ML-DFT (r2SCAN) predicts that Al4Zn3In in P4/mmm has a reflectance (650 nm) of 79 %.
ML-DFT (r2SCAN) gives Nd3GeGa10 in Pmmm a reflectance (650 nm) of 63 %.
ML-DFT (r2SCAN) gives Nb₆V₂O₇ in Fm3̄m a reflectance (650 nm) of 54 %.
ML-DFT (r2SCAN) gives Mo₂InGe in P2₁/m a reflectance (650 nm) of 51 %.
ML-DFT (r2SCAN) gives YPd₂Bi in Fm3̄m a reflectance (650 nm) of 63 %.
ML-DFT (r2SCAN) predicts that Hf₂TiCu₆SiAs₂ in Pm has a reflectance (650 nm) of 52 %.
ML-DFT (r2SCAN) predicts that Sn2InAl in P4mm has a reflectance (650 nm) of 85 %.
ML-r2SCAN+rVV10 gives La₆Ho₆FeGe₂Sb₁₅ in R3m a reflectance (650 nm) of 43 %.
ML-DFT (r2SCAN) gives NbNi₆Ge₆ in Immm a reflectance (650 nm) of 53 %.
ML-DFT (r2SCAN) predicts that Zr6Si5S in C2/m has a reflectance (650 nm) of 50 %.
ML-DFT (r2SCAN) gives Zr2SnSb3 in P-4m2 a reflectance (650 nm) of 51 %.
ML-r2SCAN+rVV10 predicts that Pt₂In₂Te₅ in C2/m has a reflectance (650 nm) of 49 %.
ML-DFT (r2SCAN) predicts that Nb₂Ge in P6̄2m has a reflectance (650 nm) of 58 %.
ML-DFT (r2SCAN) gives Mg₂CrPd₉ in P4/mmm a reflectance (650 nm) of 65 %.
ML-DFT (r2SCAN) gives CaScNi₂ in P2₁/m a reflectance (650 nm) of 55 %.
ML-DFT (r2SCAN) predicts that Ti2WAl in P4/mmm has a reflectance (650 nm) of 54 %.